{"formula": "YZn2Cu2Al2Se2", "sg": "P-3m1", "xc": "ML-r2SCAN", "lead of parallel spins over the best other order [meV per magnetic atom]": 1}
{"formula": "CdGa2Te2Se2", "sg": "P1", "case": "calculated at 300 K", "xc": "ML-r2SCAN", "isochoric heat capacity [MJ/(m³ K)]": 1.36}
{"formula": "Ag2MoO2F4", "sg": "C2/m", "xc": "ML-r²SCAN+rVV10 shifted to the HSE06 gap", "refractive index at 589 nm": 2.20}
{"formula": "BaTi3PbW2O8", "sg": "Cmcm", "xc": "ML-r²SCAN+U", "interband ε2 (1.25 eV)": 7.4}